Crystal, Space group, Method, Intensity reflection coefficient at 650 nm [%]
B4 Re1 Th1, #12, ML-r²SCAN, 46